Wherever a method is named below, the value is a machine-learned estimate of what it would give, not a calculation or measurement. Some random noise has been added.

[ML-predicted HSE06] The binding energy (positive if they attract) (between neutral defects) for the Re-F pair (ReSi–FSi) in diamond cubic silicon is 2.58 eV.
For reference, the ML-predicted r²SCAN work of adhesion (energy per area to part the interface into relaxed surfaces, leaving the impurity where the energy is lower) for the AgMg (110)/IrO$_{2}$ (100) stack with H at a dose of 5.9e14 cm^-2 between the layers (remark: not checked against measurements) is 2.79 J/m2.
Using ML-predicted r²SCAN, we find that the relaxed work of separation (impurity left on the energetically preferred surface) for HfN (110) coated with Nb (110), with P at 4.6 atoms per nm² at the boundary (remark: not checked against measurements) is about 2.3 J/m2.
The entry for the Pd interstitial adjacent to a vanadium dopant on a Si site in zinc blende SiGe (ordered alloy) records the ML-predicted HSE06 binding energy (positive if they attract) (between neutral defects) as 1.2 eV.
The interface segregation energy (lowest-energy interface site minus semiconductor bulk site) that ML-predicted r²SCAN assigns to interstitial N at the Ge (111) face beneath a layer of Zr$_{2}$Si (relaxed from COD 2310931) (remark: an idealized interface) is -4.5 eV.
For S on O's site next to interstitial Cu in α-Al2O3 (R-3c), ML-predicted HSE06 gives the pair binding energy for neutral pair from neutral constituents (energy released on pairing) as 0.49 eV.
Based on ML-predicted HSE06, the binding energy (positive = bound) for neutral pair from neutral constituents for a selenium–zinc defect pair (Se_As–Zn_i) in B3 AlAs is estimated at 0.4 eV.
Applied to Cu occupying one Mo site adjacent to Ta substituting for Mo in single-layer MoSe$_{2}$, ML-predicted HSE06 gives the pair binding energy (energy of the isolated neutral defects minus that of the neutral pair) as about 0.69 eV.
Note on TiN (001)/YTaO$_{4}$ (010) with 7.5 atoms of Mg per square nanometre between film and substrate (remark: not checked against measurements): separation energy per unit area (after relaxation, impurity kept on the side that minimizes the energy) with ML-predicted r²SCAN is 0.9 J/m2.
We consider the Mg-on-Ge substitution at the interface that Ge (111) forms with HfC (remark: an idealized interface), for which the ML-predicted r²SCAN energy of segregation (dopant at the optimal interface site minus dopant in the semiconductor) is about -1.8 eV.
Within ML-predicted r2SCAN+rVV10, the relaxed film-substrate work of separation for Bi (0001) on Sc$_{2}$O$_{3}$ (110) with B at a coverage of 0.62 ML between them (remark: this method failed a lab check: a work of adhesion's change between two substrates) comes to about 0.6 J/m2.
With exchange and correlation described by ML-predicted HSE06, the Eb (> 0 is attractive) for neutral pair from neutral constituents for P on Ti's site next to interstitial F in anatase TiO2 (I41/amd) is about 3.32 eV.
Based on ML-predicted HSE06, the complex binding energy (neutral defects, > 0 is attractive) for the Cd–vacancy complex (Cd_Si–Va_Si) in zincblende SiGe (F-43m, an ordered alloy) is estimated at 2.0 eV.
For reference, the ML-predicted r²SCAN bulk-to-interface transfer energy (dopant energy at the best interface site minus that in the semiconductor) for substitutional As on the Si site at an interface site in the Pt$_{2}$Si/Si (110) stack (remark: an idealized interface) is -1.3 eV.
We consider an interface holding C at a dose of 1.3e15 cm^-2 between Ag (111) and Ta-terminated ε-TaN-type TaN (0001) (remark: this method has passed no lab check, and failed one on pairs that react), for which the ML-predicted r2SCAN+rVV10 separation energy per unit area (after relaxation, impurity kept on the side that minimizes the energy) is 1.2 J/m2.
For reference, the ML-predicted r2SCAN+rVV10 relaxed work of separation (cost per unit area of detaching the film, with the impurity on the more favourable face) for a film of Sb (0001) on Ta$_{2}$C (01$\bar{1}$1) with a sheet density of 1.4e15 Zr atoms per cm² at the interface (remark: this method has passed no lab check, and failed one on pairs that react) is about 3.05 J/m2.
Note on an interstitial Ta atom at an interface site in the CuSe$_{2}$/Si (001) stack (remark: an idealized interface): interface segregation energy (lowest-energy interface site minus semiconductor bulk site) with ML-predicted r²SCAN is -2.74 eV.
